The following values are all machine-learning estimates of the named functional's results, rather than calculations or measurements. Some random noise has been added.

Within the ML-r2SCAN approximation, the work of separation for In(101) deposited over B at 13.1 atoms per nm² on ScB2(10-11) (aluminium diboride structure) (remark: not checked against measurements) takes the value about 1.1 J/m².
Within ML-r2SCAN+rVV10, the relaxed adhesion energy (work per area to split the interface, minimized over which surface keeps the impurity) for the Pb(111)-on-Hf-ended aluminium diboride-type HfB2(0001) interface carrying Cl impurities at 1.0e15 cm⁻² (remark: this method has passed no lab check, and failed one on pairs that react) comes to 0.4 J/m2.
Within the ML-r2SCAN approximation, the relaxed separation energy per unit area for Au(111) on SiC(110) (zinc blende structure) with 5.3 Cl atoms per square nanometre where the two meet (remark: not checked against measurements) takes the value about 0.21 J/m2.
The work of separation (relaxed, with the impurity staying on whichever surface gives the lower energy) for CuPd(110) in contact with spinel-type ZnGa2O4(001) across an interface containing a sheet density of 2.9e14 S atoms per cm² (remark: not checked against measurements), according to ML-r2SCAN, is 0.5 J/m2.
For reference, the ML-r2SCAN+rVV10 relaxed separation work (lower of the values for leaving the impurity on the film or on the substrate) for a film of Zn(0001) on FeB-type HfSi(111) with S at an areal density of 3.1 nm^-2 at the interface (remark: this method has passed no lab check, and failed one on pairs that react) is about 1.1 J/m².
The ML-r2SCAN+rVV10 result for the relaxed adhesion energy (work per area to split the interface, minimized over which surface keeps the impurity) of an overlayer of Pt(111) on HfO2(001) (baddeleyite structure) with C at a coverage of 1/3 ML at the buried interface (remark: this method failed a lab check: a work of adhesion's change between two substrates) is 1.1 J/m2.
Modelling a layer of Cu(001) on a substrate of VN(110) (rock salt structure) with H at 0.91 monolayer coverage sandwiched between them (remark: not checked against measurements) with ML-r2SCAN, one finds that the relaxed work of separation is 1.1 J/m².
Using ML-r2SCAN, we find that the relaxed work of separation for Cu(111) deposited over 2.4e14 atoms/cm² of F on LiNbO3(11-20) (lithium niobate structure) (remark: not checked against measurements) is 0.8 J/m².
For the interface between Cu(111) and anti-rutile-type Ti2N(111) containing 3.1 Cl atoms per square nanometre (remark: not checked against measurements), the relaxed adhesion energy (work per area to split the interface, minimized over which surface keeps the impurity) at the ML-r2SCAN level of theory is 0.5 J/m2.
ML-r2SCAN+rVV10 | the Co(0001)/CrB-type VB(111) boundary decorated with 7.2e14 atoms/cm² of H (remark: this method has passed no lab check, and failed one on pairs that react) | relaxed work of separation (cost per unit area of detaching the film, with the impurity on the more favourable face) | about 3.8 J/m2
If you need the impurity-modified work of separation for a layer of Sb(0001) on a substrate of Sc2O3(110) (bixbyite structure) with O at a dose of 1.2e15 cm^-2 sandwiched between them (remark: this method failed a lab check: a work of adhesion's change between two substrates), ML-r2SCAN+rVV10 gives 1.15 J/m².
For the impurity-modified work of separation of a layer of W(110) on a substrate of IrO2(100) (rutile structure) with H at a dose of 1.2e15 cm^-2 sandwiched between them (remark: not checked against measurements), ML-r2SCAN yields 2.7 J/m2.
As for a film of W(110) on Hf-ended SrHfO3(101) (orthorhombic perovskite structure) with 3.0 S atoms per square nanometre at the interface (remark: this method failed a lab check: a work of adhesion's change between two substrates), the relaxed adhesion energy (work per area to split the interface, minimized over which surface keeps the impurity) with ML-r2SCAN+rVV10 comes out at 0.79 J/m².
What does ML-r2SCAN give for the film-substrate work of separation (including relaxation, with the impurity remaining on the surface where it is more stable) of an overlayer of Sn(100) on tugarinovite-type MoO2(010) with 8.4 atoms/nm² of O at the buried interface (remark: not checked against measurements)? 0.67 J/m².
Entry for Li(110) on α-silicon nitride-type Si3N4(0001) with an amount of Mg equivalent to 0.82 ML where the two meet (remark: not checked against measurements): ML-r2SCAN relaxed film-substrate work of separation = 1.0 J/m².
The relaxed adhesion energy (work per area to split the interface, minimized over which surface keeps the impurity) that ML-r2SCAN assigns to Cr(110) bonded to fluorite-type CaF2(111) with a sheet density of 9.8e14 H atoms per cm² in between (remark: not checked against measurements) is about 0.26 J/m2.
The ML-r2SCAN result for the interfacial work of separation of Ag(111)/Ti-ended Ti2AlC(0001) (211 MAX structure) with S impurities at 3.1e14 cm⁻² between film and substrate (remark: not checked against measurements) is 1.9 J/m².
